# Output of a DFT surrogate for materials that may not exist (not first-principles results)

Within ML-r²SCAN, orthorhombic Mg3Cu4Au4 (Immm) is found to have a formation enthalpy of -0.27 eV atom⁻¹.

triclinic Sr5Te3O14 (P-1) was studied in ML-HSE, where its clamped-ion dielectric permittivity ε(∞) equals 3.33.

Within ML-r²SCAN, neutral v_Au in monoclinic AuBi2Sb2 (C2/m) (Au-rich) is found to have a formation energy of 0.61 eV.

Within ML-r²SCAN0, orthorhombic CsNa2Hg2F7 (Pmc21) is found to have a predicted Eg of 4.58 eV.